Approximate values: calculated results with some random noise added.

Result for Li in the Pd matrix (T = 800 K), approximate DFT-r2SCAN level, ΔG_seg at grain boundaries: about 0.05 eV.
Q: What is the approximate DFT-r2SCAN ΔG_seg at grain boundaries for Ir in the Mo matrix (T = 550 K)? A: about -1.36 eV.
When Cl in the Ir matrix (T = 550 K) is treated with approximate DFT-r2SCAN, the ΔG_seg at grain boundaries is -1.76 eV.
Within the approximate DFT-r2SCAN approximation, the ΔG_seg at grain boundaries for Cr in the Ni matrix (T = 650 K) takes the value -0.1 eV.
In this work, the ΔG_seg at grain boundaries for Mn in the Co matrix (T = 400 K) at the approximate DFT-r2SCAN level is about -0.5 eV.
Based on approximate DFT-r2SCAN, the ΔG_seg at grain boundaries for Al in the Mo matrix (T = 650 K) is estimated at about -0.3 eV.
Applied to Rh in the Ir matrix (T = 800 K), approximate DFT-r2SCAN gives the ΔG_seg at grain boundaries as about -0.35 eV.
With approximate DFT-r2SCAN, the ΔG_seg at grain boundaries for Bi in the Ti matrix (T = 450 K) is -0.5 eV.
For the ΔG_seg at grain boundaries of Ir in the Ti matrix (T = 550 K), approximate DFT-r2SCAN yields about -0.45 eV.
For Sr in Pd at 400 K, the ΔG_seg at grain boundaries expected from approximate DFT-r2SCAN is about -1.2 eV.
